{"formula": "Dy2Sn2O7", "sg": "Fd-3m", "xc": "ML-r2SCAN with spin–orbit coupling", "remark": "4f levels left out", "Eg (r2SCAN+SOC) [eV]": 3.6}
{"formula": "ordered Cs0.5Rb0.5CO2", "sg": "No. 62", "xc": "ML-r2SCAN with spin–orbit coupling", "Eg (r2SCAN+SOC) [eV]": 4.1}
{"formula": "NaDyO2", "sg": "No. 166", "xc": "ML-r2SCAN with spin–orbit coupling", "remark": "4f levels left out", "Eg (r2SCAN+SOC) [eV]": 4.9}
{"formula": "Na2TlAsF8", "sg": "No. 122", "xc": "ML-r2SCAN with spin–orbit coupling", "Eg (r2SCAN+SOC) [eV]": 4.7}